ML-DFT-r2SCAN gives Mg2NiW3O12 [C2/m] a bulk modulus of 144 GPa.